{"formula": "K3YPu2S6", "sg": "Cm", "xc": "ML-HSE06 hybrid DFT", "estimated minimum direct band gap [eV]": 2.49}